Estimated by a model fitted to DFT

rutile GeO2 (P42/mnm), C on O's site next to interstitial H by ML-HSE06 → binding energy for (C_O–H_i)^• from C_O^× + H_i^• (energy released on pairing) 0.71 eV
β-Si3N4, (v_N–Ca_Si) defect complex by ML-HSE06 → binding energy for EF = Ev + Eg/2 (energy released on pairing) 3.69 eV
GaAs, (v_As–Nb_Ga) defect complex by ML-HSE06 → binding energy for (Nb_Ga–v_As)^× from Nb_Ga^• + v_As′ (energy released on pairing) 1.18 eV
rutile TiO2 (P42/mnm), B on Ti's site next to Sn on Ti's site by ML-estimated HSE06 → binding energy for Fermi level at the host's own trapped hole's level (energy released on pairing) 0.18 eV
monoclinic ZrO2 (P21/c), Sr on Zr's site next to interstitial Cl by ML-HSE06 → binding energy for (Sr_Zr–Cl_i)′′′ from Sr_Zr′′ + Cl_i′ (energy released on pairing) 0.36 eV
InGaZnO4 (P2/m), Ba on Zn's site next to Li on Zn's site, an ordered alloy by ML-estimated HSE06 → binding energy for (Ba_Zn–Li_Zn)^× from Ba_Zn^× + Li_Zn^× (energy released on pairing) 0.63 eV
bixbyite In2O3, (Li_i–Mn_In) defect complex by estimated HSE06 → binding energy for (Mn_In–Li_i)^•• from Mn_In^• + Li_i^• (energy released on pairing) -0.29 eV
cubic C (Fd-3m), (P_C–K_C) defect complex by ML-HSE06 → binding energy for (K_C–P_C)^•• from K_C^• + P_C^• (energy released on pairing) -0.03 eV
2H-WSe2, (Fe_i–Zr_W) defect complex by ML-predicted HSE06 → binding energy for (Zr_W–Fe_i)′ from Zr_W′′ + Fe_i^• (energy released on pairing) 0.98 eV
wurtzite ZnO (P63mc), Te on O's site next to a vacancy of Zn by surrogate HSE06 → binding energy for neutral pair from neutral constituents (energy released on pairing) 3.75 eV
monoclinic HfO2 (P2_1/c), (Li_i–Nb_Hf) defect complex by ML-predicted HSE06 → binding energy for (Nb_Hf–Li_i)^× from Nb_Hf′ + Li_i^• (energy released on pairing) 0.54 eV
MgO, (v_Mg–C_Mg) defect complex by ML-HSE06 → binding energy for (C_Mg–v_Mg)^× from C_Mg^•• + v_Mg′′ (energy released on pairing) 2.72 eV